Formula & Symmetry & Method & Remark & Result \\
\hline
Sb3O7 & Imma & ML-DFT-r2SCAN & - & estimated band gap 0.00 eV \\
bilayer Sc2PTe2 & - & ML-r²SCAN+rVV10 & this method failed a lab check & work of separation 0.342 J/m² \\